Estimates from a network trained on simulations

[ML-r2SCAN+U] As1 Ni1 O4 Tl1 in Pbam, No. 55: shear modulus of elasticity = 28.0 GPa
[ML-DFT-r2SCAN] Ca3 Pt2 Sn4 in C2/m, No. 12: shear modulus of elasticity = 27.1 GPa
[ML-DFT-r2SCAN] Co3 F20 In8 Ni1 in P1, No. 1: shear modulus of elasticity = 13.7 GPa
[ML-r2SCAN+rVV10] Cr1 In1 S3 in R3m, No. 160: shear modulus of elasticity = 24.1 GPa